Machine-learning estimates, not calculations

Calculations on a nearest-neighbor Na<sub>i</sub>–F<sub>i</sub> pair in diamond cubic silicon with ML-estimated HSE06 yield a binding energy (positive if they attract) (between neutral defects) of 1.5 eV. With surrogate HSE06, we obtain for Fe on B's site next to Zn on B's site in hexagonal BN a binding energy (positive if they attract) (Fe_B(-1) + Zn_B(-1) → Fe_B–Zn_B(-2)) of -0.68 eV. With surrogate r2SCAN, we obtain for diffusion of the F<sub>As</sub>-Vac<sub>As</sub> complex in ordered zinc-blende In<sub>0.5</sub>Ga<sub>0.5</sub>As (q = +3) a migration barrier of 2.19 eV. Calculations on a nearest-neighbor Sr<sub>Sn</sub>–In<sub>Sn</sub> pair in alpha-tin monoxide (P4/nmm) with ML-HSE06 yield a binding energy (positive if they attract) (In_Sn(-1) + Sr_Sn(0) → In_Sn–Sr_Sn(-1)) of -0.03 eV. With ML-HSE06, we obtain for Sn on In's site next to Sr on In's site in InGaZnO4 (P2/m) (an ordered alloy) a binding energy (positive if they attract) (between neutral defects) of 2.93 eV. With surrogate HSE06, we obtain for a nearest-neighbor N<sub>i</sub>–Mg<sub>In</sub> pair in cubic indium oxide a binding energy (positive if they attract) (Fermi level at the host's own trapped hole's level) of 1.25 eV. Calculations on a nearest-neighbor N<sub>i</sub>–H<sub>i</sub> pair in 2H-tungsten diselenide (P6<sub>3</sub>/mmc) with ML-estimated HSE06 (remark: shallow levels aren't counted) yield a transition level below conduction band (+2/0) of 1.44 eV. Calculations on a nearest-neighbor Te<sub>O</sub>–F<sub>O</sub> pair in rutile (titanium dioxide) with ML-HSE06 (remark: shallow levels aren't counted) yield a transition level above valence band (+7/+5) of 0.75 eV. With surrogate HSE06, we obtain for interstitial Na next to interstitial O in alpha-quartz SiO2 (P3221) (remark: shallow levels aren't counted) a transition level above valence band (0/-1) of 3.26 eV. With surrogate HSE06, we obtain for a nearest-neighbor Fe<sub>i</sub>–Zr<sub>Y</sub> pair in cubic yttrium oxide (remark: shallow levels aren't counted) a transition level above valence band (+3/+2) of 1.92 eV. Calculations on P on O's site next to Sc on Ge's site in α-quartz GeO2 (P3121) with ML-HSE06 (remark: shallow levels aren't counted) yield a transition level above valence band (+1/0) of 2.69 eV. Calculations on a nearest-neighbor Zn<sub>i</sub>–In<sub>Zn</sub> pair in wurtzite zinc oxide with estimated HSE06 yield a binding energy (positive if they attract) (Fermi level at mid-gap) of -1.12 eV. With surrogate HSE06, we obtain for a nearest-neighbor Sc<sub>C</sub>–Bi<sub>C</sub> pair in carbon (Fd-3m) a binding energy (positive if they attract) (Bi_C(0) + Sc_C(-1) → Bi_C–Sc_C(-1)) of 1.49 eV. With ML-predicted r2SCAN, we obtain for C migration by the interstitial mechanism in ZrO2 (P42/nmc) (tetragonal, charge +4) a migration barrier of 1.33 eV. Calculations on a nearest-neighbor Cu<sub>i</sub>–Vac<sub>O</sub> pair in α-alumina with ML-predicted HSE06 (remark: shallow levels aren't counted) yield a transition level above valence band (0/-1) of 6.95 eV. Calculations on F on O's site next to I on O's site in β-Ga2O3 (C2/m) with ML-HSE06 yield a binding energy (positive if they attract) (F_O(+1) + I_O(+3) → F_O–I_O(+4)) of -0.65 eV. Calculations on a nearest-neighbor Cu<sub>i</sub>–Mg<sub>Hf</sub> pair in hafnon (hafnium silicate) with surrogate HSE06 yield a binding energy (positive if they attract) (Fermi level at the conduction band's bottom) of -0.33 eV. Calculations on a nearest-neighbor H<sub>i</sub>–Ge<sub>Si</sub> pair in zinc-blende Si<sub>0.5</sub>Ge<sub>0.5</sub> (F-43m) (ordered alloy structure) with estimated HSE06 (remark: shallow levels aren't counted) yield a transition level above valence band (+1/-1) of 0.49 eV. Calculations on Al on Mo's site next to Cl on S's site in 2H-MoS2 (P63/mmc) with ML-HSE06 (remark: shallow levels aren't counted) yield a transition level below conduction band (-1/-2) of 0.63 eV. Calculations on Ta migration by the vacancy mechanism in AlN (P63mc) (wurtzite, on Al's site, paired with a vacancy of Al, charge -1) with ML-r2SCAN yield a migration barrier of 3.02 eV. With surrogate HSE06, we obtain for Ti on Si's site next to Ti on Si's site in 4H-SiC (P63mc) a binding energy (positive if they attract) (between neutral defects) of 0.11 eV. Calculations on a nearest-neighbor Li<sub>i</sub>–I<sub>O</sub> pair in ordered Hf<sub>0.5</sub>Zr<sub>0.5</sub>O<sub>2</sub> (Pc) (ordered alloy structure) with ML-predicted HSE06 yield a binding energy (positive if they attract) (Fermi level at the host's own trapped hole's level) of -0.39 eV. Calculations on O on S's site next to interstitial Cu in 2H-WS2 (P63/mmc) with ML-HSE06 yield a binding energy (positive if they attract) (O_S(0) + Cu_i(+1) → O_S–Cu_i(+1)) of 0.16 eV. Calculations on a pair made of vanadium at an interstitial site and a N-on-Ga antisite in wurtzite gallium nitride with ML-estimated HSE06 yield a binding energy (positive if they attract) (N_Ga(0) + vanadium_i(+1) → N_Ga–vanadium_i(+1)) of 3.63 eV. Calculations on a nearest-neighbor Sc<sub>Si</sub>–Mo<sub>Si</sub> pair in zirconium silicate (I4<sub>1</sub>/amd) with estimated HSE06 (remark: shallow levels aren't counted) yield a transition level above valence band (-1/-2) of 5.84 eV. With surrogate HSE06, we obtain for a nearest-neighbor O<sub>i</sub>–Mg<sub>Hf</sub> pair in monoclinic hafnium oxide (remark: shallow levels aren't counted) a transition level above valence band (-2/-4) of 3.04 eV. With estimated HSE06, we obtain for a nearest-neighbor Cu<sub>Zn</sub>–Be<sub>Zn</sub> pair in zinc-blende ZnS (remark: shallow levels aren't counted) a transition level below conduction band (0/-1) of 2.46 eV. With surrogate HSE06, we obtain for a nearest-neighbor Na<sub>i</sub>–Vac<sub>Si</sub> pair in sinoite (disilicon dinitride oxide) (remark: shallow levels aren't counted) a transition level above valence band (0/-1) of 1.63 eV. Calculations on a nearest-neighbor C<sub>i</sub>–Cl<sub>Se</sub> pair in zinc-blende ZnSe (F-43m) with surrogate HSE06 yield a binding energy (positive if they attract) (Cl_Se(+1) + C_i(0) → Cl_Se–C_i(+1)) of 0.44 eV. Calculations on Ta migration by the vacancy mechanism in GaSb (F-43m) (zinc-blende, on Ga's site, paired with a vacancy of Ga, charge -2) with ML-predicted r2SCAN yield a migration barrier of 1.88 eV. With ML-estimated HSE06, we obtain for Be on Cd's site next to Ga on Te's site in zinc-blende CdTe (F-43m) a binding energy (positive if they attract) (Be_Cd(0) + Ga_Te(+1) → Be_Cd–Ga_Te(+1)) of 0.2 eV. With ML-predicted HSE06, we obtain for Al on B's site next to a vacancy of B in cubic BAs (F-43m) (remark: shallow levels aren't counted) a transition level above valence band (0/-1) of 0.63 eV.